thallium copper molybdenum oxide TlCu15Mo8O32 in P31m
functional: ML-DFT-r2SCAN
m_h*: 16 m0

Pt2(ClO4)3 in P-1
functional: ML-r2SCAN+U
m_h*: 9 m0

barium vanadium fluoride BaVF5 in C2/c
functional: ML-r2SCAN+U
m_h*: 29 m0

cesium cerium indium chloride CsCeIn2Cl6 in R3
functional: ML-r2SCAN+U+rVV10
m_h*: 24 m0

Sc3GaS7 in P3m1
functional: ML-DFT-r2SCAN
m_h*: 1.5 m0

lithium cobalt bromide Li2CoBr4 in P2/m
functional: ML-r2SCAN+U+rVV10
m_h*: 1.8 m0

potassium actinium tungsten oxide KAcW2O8 in C2/m
functional: ML-DFT-r2SCAN
m_h*: 4 m0

Na3MoO4Cl in P4/nmm
functional: ML-DFT-r2SCAN
m_h*: 9 m0

Se6H9O9As3 in P-1
functional: ML-r2SCAN+rVV10
m_h*: 2.9 m0

ZrGeTe3S in Cmc21
functional: ML-r2SCAN+rVV10
m_h*: 0.5 m0

C14H11NO2 in P-1
functional: ML-r2SCAN+rVV10
m_h*: 8 m0

Ag3CrF6 in R-3c
functional: ML-DFT-r2SCAN
m_h*: 10 m0

C9H11N3O2 in P-1
functional: ML-r2SCAN+rVV10
m_h*: 8 m0

TlFeO(CO3) in Pnma
functional: ML-r2SCAN+U
m_h*: 2.5 m0

CeCuYISe2 in Cmcm
functional: ML-r2SCAN+rVV10
m_h*: 8 m0

Rb10Np5Pa5P8N12 in R3
functional: ML-DFT-r2SCAN
m_h*: 5 m0

titanium vanadium rhenium oxide Ti4V7ReO28 in R3
functional: ML-DFT-r2SCAN
m_h*: 8 m0

KRbCl2 in Cmcm
functional: ML-r2SCAN+rVV10
m_h*: 4 m0

Cs3IO4 in Imm2
functional: ML-r2SCAN+rVV10
m_h*: 2.7 m0

yttrium iridium selenide YIrSe3 in Pnma
functional: ML-DFT-r2SCAN
m_h*: 0.8 m0

Tl2BiScSe4 in P2/m
functional: ML-r2SCAN+rVV10
m_h*: 0.29 m0

La2ZnNiO6 in R-3
functional: ML-r2SCAN+U
m_h*: 1.4 m0

Sn2(SO4)3 in R-3
functional: ML-DFT-r2SCAN
m_h*: 11 m0

strontium sodium rhodium sulfide Sr2NaRhS6 in P21/c
functional: ML-DFT-r2SCAN
m_h*: 4 m0